Approximate values from a learned model for possibly hypothetical materials (not first-principles results)

Ni3Se2(01-12)/HoMg(110) was studied in ML-r2SCAN+rVV10 (remark: this method failed a lab check), where its W_sep equals 2.92 J m⁻².

Within ML-DFT (r2SCAN), CdHfN2 in No. 156 is found to have a mean κ_lat at 300 K with no phonon–isotope scattering (r2SCAN phonon BTE) of 7.2 W m⁻¹ K⁻¹.

Within ML-DFT (r2SCAN), Ti2BAs in No. 194 is found to have a predicted energy band gap of 0.00 eV.

Within ML-DFT (r2SCAN), Ca16Sn15SbO48 in P-1 is found to have a B0 of 160 GPa.

Within ML-hybrid DFT (HSE06), LaGaAs in Pnma is found to have a predicted energy band gap of 0.00 eV.

Within ML-DFT (r2SCAN), BiCoGeO6 in P-31c is found to have an enthalpy of formation of -1.29 eV/atom.

Within ML-DFT (r2SCAN), BaSi4Ge2N9 in No. 189 is found to have a shear modulus G of 89 GPa.

A neutral vacancy on the sulfur sublattice (VS) in Mn3PtS8 in No. 166 (in the sulfur-rich limit) was studied in ML-r2SCAN+rVV10, where its defect formation energy equals 1.61 eV.

TaMo4C in No. 12 was studied in ML-DFT (r2SCAN), where its shear modulus G equals 120 GPa.

Within ML-r2SCAN+rVV10, a-Si–B–O–N (31.4 at.% Si, 6.4 at.% B, 41.7 at.% O and 20.5 at.% N) (remark: a learned potential made the glass) is found to have a formation energy per atom of -2.18 eV/atom.

VPt4Zn3 in No. 123 was studied in ML-DFT (r2SCAN), where its plasma frequency ωp equals 4.22 eV.

a film of BaSi on 6H-SiC(0001) was studied in ML-r2SCAN with HSE06 band edges (remark: this method failed a lab check), where its n-type SBH equals 0.67 eV.

Within ML-DFT (r2SCAN), Zn10In4BiC in No. 189 is found to have a plasma frequency ωp of 4.97 eV.

Within ML-HSE06 with spin–orbit coupling, Al0.4375Ga0.5625N/Mg0.0625Cd0.0625Zn0.875O on GaN(10−10) (remark: this method failed a lab check) is found to have a valence band offset of Al0.4375Ga0.5625N with respect to Mg0.0625Cd0.0625Zn0.875O of -0.31 eV.

Within ML-DFT (r2SCAN), InPrO2Te in No. 107 (temperature: 300) is found to have a mean κ_lat at 300 K with no phonon–isotope scattering (r2SCAN phonon BTE) of 4.7 W m⁻¹ K⁻¹.

RaSr2(VO4)2 in No. 166 was studied in ML-DFT (r2SCAN), where its average electron effective mass equals 2.74 m_0.

Within ML-hybrid DFT (HSE06), Ag2PdCl4 in No. 64 is found to have a high-frequency dielectric constant of 4.09.

Within ML-r2SCAN+rVV10, a-GeTe (atomic ratio Ge:Te = 56:44) (remark: a learned potential made the glass) is found to have an elastic modulus (E) of 34.5 GPa.

Mn2Ni5Pt (100) in No. 55 was studied in ML-RPBE, where its ΔE_N (RPBE) equals -0.11 eV.

A dilute As solute in Ir in Fm-3m was studied in ML-DFT (r2SCAN), where its heat of solution ΔH_sol from the pure element equals 1.61 eV.

Within ML-DFT (r2SCAN), amorphous Si42Zr29Mn29 oxide (remark: a learned potential made the glass) is found to have a dielectric constant κ (static) of 9.6.

a-Ge–Sr–O (30.8 at.% Ge, 3.8 at.% Sr and 65.4 at.% O) was studied in ML-hybrid DFT (HSE06) (remark: a learned potential made the glass), where its predicted bandgap with tail states equals 4.52 eV.

Within ML-DFT (r2SCAN), Y3TaO7 in No. 1 (remark: without LO-TO splitting) is found to have a highest Γ-point phonon frequency of 842 cm⁻¹.

Within ML-DFT (r2SCAN), Zr in dilute solid solution in Sn in No. 141 is found to have a heat of solution ΔH_sol from the pure element of 0.24 eV.